Rough figures, taken from calculations and perturbed at random

{"compound": "monoclinic HfO₂", "space_group": "P2₁/c", "system": "aluminum dopant on a hafnium site adjacent to a fluorine dopant on an oxygen site", "method": "approximate HSE06", "binding energy for Fermi level at the conduction band minimum (energy released on pairing) [eV]": 0.64}